Calculated results with some random noise added

approximate HSE06 run on wurtzite GaN (P63mc), Be on the Ga site paired with Cd replacing a Ga atom (remark: the host may rearrange around Be_Ga–Cd_Ga(+1)) finished: binding energy (Fermi level at the valence band's top) = 0.84 eV
approximate HSE06 run on rutile SnO2 (P42/mnm), complex of F replacing an O atom and a missing Sn atom (remark: F_O–v_Sn can rearrange into a lower defect; v_Sn(-4) may not be converged; v_Sn can rearrange into a lower defect) finished: stabilization energy of the pair in F_O(+1) + v_Sn(-4) → F_O–v_Sn(-3) = 2.56 eV
approximate HSE06 run on 4H-SiC, F on C's site next to N on C's site finished: binding energy of the neutral pair = 1.21 eV
approximate HSE06 run on monoclinic ZrO2, lanthanum replacing a zirconium atom next to niobium replacing a zirconium atom finished: fixed-charge binding energy (q = 0) = -0.12 eV